A fitted model's guesses for materials that may not exist.

an ML model of a dielectric-dependent hybrid + spin-orbit coupling predicts that the calcium zirconate/Ca₀.₅Pb₀.₅SnO₃ heterojunction, strained to KTa₀.₂₅Nb₀.₇₅O₃ (001) (remark: this method failed a lab check) has a VBO (CaZrO₃ − Ca₀.₅Pb₀.₅SnO₃) of -1.19 eV. ML-r2SCAN+rVV10 predicts that Mg₃GeO₄ in I4̄2m has an effective mass of holes of 1.74 m₀. ML-r2SCAN meta-GGA predicts that Ba₆SiO₈ in Fm3̄m has a lattice contribution to the thermal conductivity at 300 K (directional average, single isotope per element, r2SCAN + BTE) of 1.53 W m⁻¹ K⁻¹. ML-r2SCAN meta-GGA gives LaYMoIn in C2/m an intraband plasma frequency of 2.62 eV.